Estimates, from a fitted model

# ML-estimated static relative permittivity; ML-estimated bulk modulus B [GPa]; ML-estimated thermal conductivity λ [W/(m K)]
SrHg2O2Cl2, 10.8, 52, 0.96
Sm2Ti2Se2O5, 30.3, 110, 2.52
monoclinic Ga1 O5 Sn1 Yb1 (P2/m, monoclinic), 14.6, 163, 4.23
Mn2 O11 P4, 6.1, 55, 3.18
La1 Nd1 O4 Sr1, 24.6, 102, 1.62
Ce2Na0.27K0.03O2.92, 22.5, 111, 2.04
Al1 B2 In1 O6, 9.3, 175, 10.3
Ti0.25Zr0.25Hf0.25Si0.25O2, 19.2, 193, 3.55
P21/c Sr2BeMoS6, 12.4, 40.4, 1.14
tetragonal Co1 Ni2 O7 Si2 (P-421m, tetragonal), 7.3, 143, 3.63
Cu1 S4 Sm2, 17.3, 77, 1.26
Ce1 Li1 O9 P2 Yb1, 10.1, 101, 3.51
Ga3 K9 O23 P4 Zn4, 7.6, 54, 1.59
Al1 Ca1 La1 O4, 20.0, 147, 3.59
BaHf(AsO4)2, 11.8, 53, 3.06
Ba2 Cu1 Ge2 Se7, 10.5, 35.0, 0.75
C2 Mg1 N1 Na3 O6, 6.6, 44.8, 1.48
Cr0.05Ta0.95O2F, 46.6, 102, 3.73
hexagonal Ca1 Ge3 O9 Sn1 (P-6c2, hexagonal), 8.7, 113, 3.26
cubic Ge3 O12 Sc4 (I-43d, cubic), 12.6, 172, 6.1
As1 C1 O4 Sr1, 8.2, 48.7, 1.65
Ir1 Mn1 Se6 Y2, 16.8, 68, 1.28
Al1 Nb1 O6 Ti1, 25.6, 194, 3.00
O7 Pb2 Ti2 Zn1, 74, 86, 1.28
H1 Nd1 O5 Se1, 10.4, 75, 1.67
Er2Cd3B4Tc2O19, 9.5, 90, 1.95
Sr2Sc0.05Y0.95NbSe0.02O6.06, 28.6, 143, 2.53
cubic Ba1.4Ce0.018HoNbO6.04Sr0.6 (Fm-3m, cubic), 39.1, 141, 1.94
Na2MnO3, 10.2, 88, 3.11
Ho2 Mn1 O6 Zn1, 18.3, 184, 2.19
Ca1 Ga2 O8 Si2, 8.0, 86, 2.83
Ca5 O15 P2 Ta2, 14.4, 100, 1.61